Estimates for ideal, clean interfaces

an orthorhombic RuB₂(110)/rhombohedral RbTbSe₂(0001) stack was studied in ML-predicted r2SCAN+rVV10 (remark: this method failed a lab check: work of separation), where its work of separation W_sep equals 0.54 J/m2.
Within ML-predicted r2SCAN+rVV10, Fm-3m Rb2PbCl6(111) on C2/m AlNbO4(001) is found to have a work of separation W_sep of 0.26 J/m2.
a monoclinic ZrTe₃(101̄)/orthorhombic Sr₂Nb₂O₇(010) stack was studied in ML-predicted r2SCAN+rVV10 (remark: this method failed a lab check: work of separation), where its work of separation W_sep equals 0.36 J/m2.
Within ML-predicted r2SCAN+rVV10, an orthorhombic ScSi(001)/tetragonal ThOS(001) stack (remark: this method failed a lab check: work of separation) is found to have a work of separation W_sep of 0.84 J/m2.
Within ML-predicted r2SCAN+rVV10, Pnnm Pd2B(110) on I4/mmm La2BiO2(101) is found to have a work of separation W_sep of 1.66 J/m2.
Within ML-predicted r2SCAN+rVV10, the Ag(111)/Ta-terminated Ta₂AlC(0001) interface (remark: this method has passed no lab check, and failed one on pairs that react) is found to have a work of separation W_sep of 3.14 J/m2.
an AlB2-type YSi₂(112̄0)/orthorhombic RuB₂(110) stack was studied in ML-predicted r2SCAN+rVV10, where its work of separation W_sep equals 2.38 J/m2.
a hexagonal Nb₃Se₄(101̄0)/cubic MgAg(110) stack was studied in ML-predicted r2SCAN+rVV10, where its work of separation W_sep equals 1.18 J/m2.